formula	symmetry	case	functional	surface energy σ [J/m²]
BaSr3La8O16	R-3m	(01-15) surface	ML-r2SCAN+rVV10	0.98